crystal	symmetry	method	reflectance (633 nm) [%]
Ba$_{2}$Cr$_{3}$Sn$_{4}$Al	P$\bar{4}$m2	ML-r²SCAN	48.5